Surrogate-model predictions

Crystal; Symmetry; Case; Theory; Result
GaN; P63mc; Mo migration by the interstitial mechanism, wurtzite, charge +4; surrogate r2SCAN; long-range migration barrier 1.77 eV
CaF2; Fm-3m; vacancy-mediated Cu_Ca (V_Ca partner) [-1], fluorite-type; ML-estimated r2SCAN; migration barrier 1.93 eV